Surrogate-model predictions

ML-predicted DFT-HSE06 gives In_Si-S_N in beta-trisilicon tetranitride a binding energy Eb (positive means attraction) for Fermi level at the conduction band minimum of -0.44 eV.
ML-predicted DFT-HSE06 gives Sr on Ga's site next to interstitial Fe in wurtzite GaN [P63mc] a binding energy Eb (positive means attraction) for neutral pair from neutral constituents of 2.84 eV.
estimated DFT-HSE06 predicts that B_Hf-La_Si in hafnon (hafnium orthosilicate) (remark: shallow levels aren't counted) has a (0/-1) level relative to the valence band maximum of 1.51 eV.
surrogate DFT-HSE06 gives As_Sb-Sr_Ga in zincblende gallium(III) antimonide [F-43m] a binding energy Eb (positive means attraction) for neutral pair from neutral constituents of 0.39 eV.
surrogate DFT-r2SCAN predicts that Pt migration by the interstitial mechanism in ZnS [F-43m] (zinc-blende, charge 0) has a migration barrier of 0.81 eV.
estimated DFT-HSE06 gives N_O-F_i in hexagonal germanium oxide a binding energy Eb (positive means attraction) for neutral pair from neutral constituents of 2.05 eV.
surrogate DFT-r2SCAN gives Be migration by the vacancy mechanism in ZnSe [F-43m] (zinc-blende, on Zn's site, paired with a vacancy of Zn, charge -2) a migration barrier of 1.47 eV.
ML-DFT-HSE06 gives Mo_W-Mn_i in 2H-tungsten disulphide (remark: shallow levels aren't counted) a (+2/+1) level's depth below the conduction band minimum of 0.83 eV.
ML-estimated DFT-HSE06 predicts that Ru_Si-Li_i in elemental silicon-I (remark: shallow levels aren't counted) has a (+1/0) level relative to the valence band maximum of 0.72 eV.
estimated DFT-HSE06 gives Re_Si-N_i in quartz (silicon dioxide) [P3_221] (remark: shallow levels aren't counted) a (-1/-2) level relative to the valence band maximum of 7.41 eV.
estimated DFT-HSE06 gives F_O-Mg_Ti in anatase titania [I4_1/amd] (remark: shallow levels aren't counted) a (+1/-1) level relative to the valence band maximum of 1.1 eV.
ML-predicted DFT-HSE06 gives C_i-Co_i in diamond (carbon) a binding energy Eb (positive means attraction) for neutral pair from neutral constituents of 3.86 eV.